ML-DFT-r2SCAN gives Ba2Mg2CuPd (P4/mmm) a plasma frequency ωp of 3.67 eV.
ML-DFT-r2SCAN gives Zr16Co16Si15Ge15As2 (P2, no. 3) an estimated band-gap energy of 0.00 eV.
ML-DFT-HSE06 gives CsLa3In4Ag2Te4Se8 (C2/m, no. 12) an optical dielectric constant of 6.49.
ML-r²SCAN with HSE06 band edges predicts that HfNi2Ga on top of AlGaN2(000-1) (remark: this method failed a lab check) has a Schottky barrier height for electrons of 2.08 eV.
ML-r²SCAN with HSE06's shift gives amorphous Ti57La43 oxide (remark: a learned potential made the glass; this method failed a lab check) an estimated optical band gap Eg from the Tauc plot of 4.43 eV.
ML-DFT-HSE06 gives GeSiB2As4O13 (P21, no. 4) (remark: without LO-TO splitting) a highest Γ-point phonon frequency of 1391 1/cm.
ML-r²SCAN+rVV10 predicts that a-SnO2-In2O3-ZnO-HfO2 (molar ratio 70.3:8.1:13:8.6) (remark: a learned potential made the glass) has a density (d) of 6.81 g/cm³.
ML-r²SCAN+rVV10 with HSE06 band edges gives Pm-3m CsPbCl3(100) on P4/nmm LaOF(001), fit 3 a VBO (CsPbCl3 relative to LaOF) of 1.51 eV.
ML-DFT-r2SCAN predicts that Bi in Cu at 500 K has a GB segregation free energy of -1.04 eV.
ML-r²SCAN on a learned potential's paths predicts that magnesium hopping between interstitial positions in magnesium silicon phosphide (I-42d, no. 122) (ion charge: 2, path: the easiest) has a migration energy of 0.31 eV.
ML-r²SCAN+rVV10 on a learned potential's paths gives calcium hopping between interstitial positions in Ca2Ga2S5 (P-3m1, no. 164) (ion charge: 2, path: the easiest) a migration energy of 0.95 eV.
ML-DFT-r2SCAN gives RhPt5 (C2/m) an E_f of 0.00 eV/atom.